Machine-learning estimates, not calculations

Q: What does ML-estimated HSE06 give for a missing O atom next to a Li interstitial in monoclinic HfO2?
A: The neutral-state association energy is 1.35 eV.